Neural-network predictions.

crystal; symmetry; system; theory; remark; result
monoclinic Sr2SnAsP; P21/m; vacancy on the P sublattice (VP), growth conditions most conducive to defect formation; ML-r2SCAN+rVV10 with HSE06 band edges; further charges may be stable; formation energy ΔE_f with the Fermi level at the center of the bandgap 0.71 eV
monoclinic GdCuS2; P21/c; Cu-on-Gd antisite defect (CuGd), growth conditions most conducive to defect formation; ML-r2SCAN with HSE06 band edges; further charges may be stable; formation energy ΔE_f with the Fermi level at the center of the bandgap 0.67 eV
rhombohedral ScIn3S6; R-3; F-for-S substitution (FS), growth conditions most conducive to defect formation; ML-r2SCAN with HSE06 band edges; further charges may be stable; formation energy ΔE_f with the Fermi level at the center of the bandgap 0.13 eV
cubic InGa7As8; F-43m; Si-for-Ga substitution (SiGa), growth conditions most conducive to defect formation; ML-r2SCAN with HSE06 band edges; further charges may be stable; formation energy ΔE_f with the Fermi level at the center of the bandgap 0.16 eV
rhombohedral CdInPSe; R3m; Li-for-Cd substitution (LiCd), growth conditions most conducive to defect formation; ML-r2SCAN+rVV10 with HSE06 band edges; further charges may be stable; formation energy ΔE_f with the Fermi level at the center of the bandgap 0.72 eV
Y2OSe2; P21/c; O vacancy, in the growth that favours it most; ML-r2SCAN with HSE06 band edges; further charges may be stable; formation energy ΔE_f with the Fermi level at the center of the bandgap 0.66 eV
hexagonal beryllium selenide (BeSe); P63mc; Li-for-Be substitution (LiBe), growth conditions most conducive to defect formation; ML-r2SCAN+rVV10 with HSE06 band edges; further charges may be stable; formation energy ΔE_f with the Fermi level at the center of the bandgap -0.26 eV
LiBNH5; Pbca; Zr on Li's site; an ML model of the study of a defect (r2SCAN, against HSE06's band edges, with one trapped carrier's self-interaction removed); further charges may be stable; ΔE_f of the defect at midgap under optimal growth conditions for its formation 4.19 eV
orthorhombic MgGaF5; C2221; Li-for-Mg substitution (LiMg), growth conditions most conducive to defect formation; ML-r2SCAN with HSE06 band edges; further charges may be stable; formation energy ΔE_f with the Fermi level at the center of the bandgap -0.17 eV
orthorhombic tin(II) sulfide (SnS); Pnma; Cl-for-S substitution (ClS), growth conditions most conducive to defect formation; ML-r2SCAN+rVV10 with HSE06 band edges; further charges may be stable; formation energy ΔE_f with the Fermi level at the center of the bandgap 0.38 eV
monoclinic CuGaTeSe; Cc; F-for-Se substitution (FSe), growth conditions most conducive to defect formation; ML-r2SCAN+rVV10 with HSE06 band edges; further charges may be stable; formation energy ΔE_f with the Fermi level at the center of the bandgap 1.95 eV
monoclinic dibarium trisilicate (Ba2Si3O8); P21; N-for-O substitution (NO), growth conditions most conducive to defect formation; ML-r2SCAN with HSE06 band edges; further charges may be stable; formation energy ΔE_f with the Fermi level at the center of the bandgap 1.51 eV